| Compound | Symmetry | Method | Hole mass [m_e] |
|---|---|---|---|
| Gd2GaH3N2 | C2, monoclinic | ML-DFT-r2SCAN | 0.94 |
| B10H6Cl4GaNSe2 | P-1, triclinic | ML-r2SCAN+rVV10 | 4.4 |